Predictions of a model fitted to DFT for known or invented materials (not simulated directly):

Formula, Symmetry, Case, Method, Remark, Result
La3NbV2P6Rh7 (113) surface, "P4/mmm, #123", -, ML-DFT (r2SCAN), -, WF 3.8 eV
Ba2(SO4)(OH)2, C2/c, -, ML-DFT (r2SCAN), -, modulus of rigidity 22 GPa
K2LiPaS4, "P2/m, #10", "native sulfur interstitial, in the growth regime where the defect forms most readily", ML-r2SCAN with HSE06 band edges, further charges may be stable, formation energy with the Fermi level at midgap 1.0 eV
Zn2Te3PbO10, P-1, (010) surface, ML-DFT (r2SCAN), -, surface formation energy 0.4 J m-2
Ca2LaYb3, "P4/mmm, #123", -, ML-DFT (r2SCAN), -, formation energy per atom 0.0 eV per atom
Fe5IrPt4, "Pmmm, #47", -, ML-DFT (r2SCAN), -, plasma frequency 4.6 eV
Hf3Fe2SbO12, Cm, -, ML-DFT (r2SCAN), -, B0 188 GPa
Ti5Al2Nb4, C2/m, -, ML-DFT (r2SCAN), -, formation energy per atom -0.1 eV per atom
Be(0001) in contact with La2SiO5(−101) (X1 oxyorthosilicate structure), -, -, ML-r2SCAN+rVV10, this method failed a lab check, separation work 0.9 J m-2
CaLaMgRuO6, I-4, -, ML-hybrid DFT (HSE06), -, optical permittivity ε_opt 5.0
V2Ir (110) surface, "I4/mmm, #139", -, ML-DFT (r2SCAN), -, WF 4.7 eV
PbTa2O6, C2/c, "O migration by the vacancy mechanism, charge: -2, path: the easiest", ML-r2SCAN on a learned potential's paths, -, diffusion energy barrier 0.9 eV
amorphous As47Y48Ta5 oxynitride with 35% N, -, -, ML-DFT (r2SCAN), a learned potential made the glass, energy of formation (E_form) -2.3 eV per atom
LaGa0.25In0.75O3/CaSnO3 on a (001) GdScO3 substrate, -, -, an ML model of a dielectric-dependent hybrid with spin–orbit coupling, this method failed a lab check, conduction band lineup (CaSnO3 measured from LaGa0.25In0.75O3) -1.1 eV
YAl2Ga9N12, P63/mmc, -, ML-DFT (r2SCAN), -, average linear thermal expansivity at room temperature 4 ppm/°C
Cs3Ge8Bi, "Imm2, #44", -, ML-hybrid DFT (HSE06), -, predicted E_gap 1.8 eV
ZrRhAu, "Imma, #74", -, ML-DFT (r2SCAN), -, modulus of rigidity 64 GPa
F-43m CuCl(100) on R-3m NaHoS2(0001), -, -, ML-r2SCAN+rVV10 with HSE06 band edges, 4f levels left out, valence band lineup (CuCl measured from NaHoS2) 0.6 eV
amorphous Ta53Zr30Ir17 oxide, -, -, ML-r2SCAN with HSE06's shift, a learned potential made the glass; this method failed a lab check, predicted E_Tauc 4.3 eV
YInO3/SrHf0.25Ti0.75O3 on BaTiO3(001), -, -, an ML model of a dielectric-dependent hybrid with spin–orbit coupling, this method failed a lab check, valence band lineup (YInO3 measured from SrHf0.25Ti0.75O3) 0.1 eV
CsSbTeO6, P4122, (210) surface, ML-DFT (r2SCAN), -, ionization potential 5.7 eV
SrMo2O6, "P2_1/m, #11", -, ML-DFT (r2SCAN), -, B0 111 GPa
Rh2PdPt9, P4/mmm, -, "an ML model of the bands' velocities (r2SCAN, with PBEsol's spin-orbit correction)", -, r2SCAN plasma frequency 5.7 eV
Ca3NaPt8, Cmmm, -, ML-DFT (r2SCAN), -, B0 136 GPa